The numbers that follow are not calculations or measurements: all are machine-learned estimates of what the specified method would give. Some random noise has been added.

Within ML-predicted HSE06 hybrid DFT, the pair stabilization energy (energy saved by combining two neutral defects into a neutral complex) for the nearest-neighbour configuration of the Se vacancy and one Ca atom in place of a host W atom in ML WSe2 comes to 1.6 eV.
Turning to the aluminum-boron pair (Al_Si–B_i) in β-silicon nitride, the ML-predicted HSE06 hybrid DFT pair binding energy (neutral defects, energy cost of separating the pair) amounts to about 6.0 eV.
ML-predicted HSE06 hybrid DFT predicts the pairing energy (neutral defects, > 0 is attractive) for the (Sb(P)–Li(i)) defect complex in zinc-blende InP to be about 0.53 eV.
The short answer is that the ML-predicted HSE06 hybrid DFT binding energy E_b (> 0 is attractive) for neutral defects for a pair made of a carbon-on-oxygen substitution and a carbon interstitial defect in hexagonal La₂O₃ is 4.4 eV.
For ML MoS2 containing Ga at a site normally held by Mo and one Fe atom adsorbed on the sheet as nearest neighbours (remark: all defects neutral), the pair binding energy at the ML-predicted HSE06 hybrid DFT level of theory is 3.5 eV.
The ML-predicted HSE06 hybrid DFT number for the binding energy (positive if they attract) (between neutral defects) of Bi_Be–Cl_i in wurtzite BeO is 5.2 eV.
Based on ML-predicted HSE06 hybrid DFT, the E_b (neutral defects, energy released on pairing) for a substitutional B dopant neighboring interstitial Pt in cubic carbon (C) (Fd-3m, #227) is estimated at about 5.6 eV.
Result for a lanthanum–tellurium defect pair (La(Zn)–Te(Se)) in zinc-blende ZnSe, ML-predicted HSE06 hybrid DFT level, binding energy (positive if they attract) (between neutral defects): 0.7 eV.
The entry for the boron–palladium complex (B_i–Pd_La) in rhombohedral LaAlO3 (R-3c, no. 167) records the ML-predicted HSE06 hybrid DFT association energy (neutral pair from neutral constituents, positive means attraction) as 4.78 eV.
